Task: estimate the ML-r2SCAN+SOC result for C32H30Ta4O4 (#2).
Answer: conduction spin splitting coefficient α 0.000 eV Å

Q: What does ML-r2SCAN+SOC give for CdB2Se4 (Fd-3m)?
A: The conduction spin splitting coefficient α is 0.000 eV Å.

Task: estimate the ML-r2SCAN+SOC result for Na6SrAt8 (#225).
Answer: conduction spin splitting coefficient α 0.000 eV Å

Q: What does ML-r2SCAN+SOC give for P4O3S6 (#11)?
A: The conduction spin splitting coefficient α is 0.000 eV Å.

Task: estimate the ML-r2SCAN+SOC result for NaLiSrZnAs2 (#1).
Answer: conduction spin splitting coefficient α 0.099 eV Å

Task: estimate the ML-r2SCAN+SOC result for CsHIF (#8).
Answer: conduction spin splitting coefficient α 0.114 eV Å

Task: estimate the ML-r2SCAN+SOC result for Sr3Al2S6 (#15).
Answer: conduction spin splitting coefficient α 0.000 eV Å

Q: What does ML-r2SCAN+SOC give for KCrP2S7 (C2)?
A: The conduction spin splitting coefficient α is 0.098 eV Å.

Task: estimate the ML-r2SCAN+SOC result for ordered Mg0.75Cd0.25S (#166).
Answer: conduction spin splitting coefficient α 0.000 eV Å

Q: What does ML-r2SCAN+SOC give for Sr11H14IN3O3Se (#2)?
A: The conduction spin splitting coefficient α is 0.000 eV Å.

Q: What does ML-r2SCAN+SOC give for C10H22BCo (#2)?
A: The conduction spin splitting coefficient α is 0.000 eV Å.

Task: estimate the ML-r2SCAN+SOC result for Li2PdPt3Se8 (#10).
Answer: conduction spin splitting coefficient α 0.000 eV Å

Q: What does ML-r2SCAN+SOC give for Cu10TiGeO8(BO3)4 (#12)?
A: The conduction spin splitting coefficient α is 0.000 eV Å.

Q: What does ML-r2SCAN+SOC give for Na5TaO5 (#15)?
A: The conduction spin splitting coefficient α is 0.000 eV Å.

Q: What does ML-r2SCAN+SOC give for C8H4BrN2OTl (P21/c)?
A: The conduction spin splitting coefficient α is 0.000 eV Å.

Task: estimate the ML-r2SCAN+SOC result for SrZr(SbO4)2 (#12).
Answer: conduction spin splitting coefficient α 0.000 eV Å